Estimates, from a fitted model

Each compound, then its ML-estimated energy gap [eV]
Br4K2Te [P4/mmm] = 1.93
Sr0.86Cd0.14Se = 3.10
GaSiS3 = 3.04
Cs2Ba3Se4 = 3.35
CuGaS1.69Se0.31 [I-42d] = 2.28
K0.7Li0.3Ga2Cl7 = 5.67
TbLaS3 = 2.19
C5.5B0.5H6NCl = 2.74
Tm0.97Sm0.03FeO3 [Pnma] = 2.08
BaHgSiO4 = 3.69
HgNb2Ba3S9 = 1.57
BiZn2PSe5 [P2_1] = 1.56
LiAl0.78In0.22Te2 = 2.40
Al0.9Ga0.1As0.79Sb0.21 = 1.75
Ga2CuO4 = 2.66
Sn3ZnFeO8 = 2.28